Surrogate-model predictions

{"compound": "cubic Co2MnSi(111) with a cubic Fe3Si(100) overlayer", "method": "surrogate r²SCAN+rVV10", "work of separation W_sep [J/m2]": 4.85}
{"compound": "cubic ZrW2(110) with a hexagonal NbAu2(10-10) overlayer", "method": "surrogate r²SCAN+rVV10", "work of separation W_sep [J/m2]": 5.6}
{"compound": "monoclinic CoGe(110) with a cubic Al(111) overlayer", "method": "surrogate r²SCAN+rVV10", "work of separation W_sep [J/m2]": 3.37}
{"compound": "cubic GaP(100) with an orthorhombic Ba3P4(110) overlayer", "method": "surrogate r²SCAN+rVV10", "work of separation W_sep [J/m2]": 0.83}
{"compound": "cubic Ir(100) with a hexagonal Mg(10-11) overlayer", "method": "surrogate r²SCAN+rVV10", "work of separation W_sep [J/m2]": 4.37}
{"compound": "Fd-3m TiW(110) [bcc (110)] on P-4m2 CdZnTe2(112) [zincblende (110)]", "method": "surrogate r²SCAN+rVV10", "remark": "this method failed a lab check: work of separation", "work of separation W_sep [J/m2]": 2.07}
{"compound": "Pm-3m TiRe(111) on Pm-3m PrMg(111)", "method": "surrogate r²SCAN+rVV10", "work of separation W_sep [J/m2]": 3.56}
{"compound": "cubic GaAs(110) with an orthorhombic SrY2O4(001) overlayer", "method": "surrogate r²SCAN+rVV10", "work of separation W_sep [J/m2]": 0.82}
{"compound": "Ce(111) on ZrN(110) (rock salt structure)", "method": "surrogate r²SCAN+rVV10", "remark": "this method has passed no lab check, and failed one on pairs that react", "work of separation W_sep [J/m2]": 3.3}
{"compound": "Pb(111) deposited on TaN-terminated ε-TaN-type TaN(0001)", "method": "surrogate r²SCAN+rVV10", "remark": "this method has passed no lab check, and failed one on pairs that react", "work of separation W_sep [J/m2]": 1.08}
{"compound": "tetragonal CoPt(001) with a cubic MgPd(110) overlayer", "method": "surrogate r²SCAN+rVV10", "work of separation W_sep [J/m2]": 3.49}
{"compound": "Pnma PdSi(011) on Pnma ZrGe(001)", "method": "surrogate r²SCAN+rVV10", "work of separation W_sep [J/m2]": 2.04}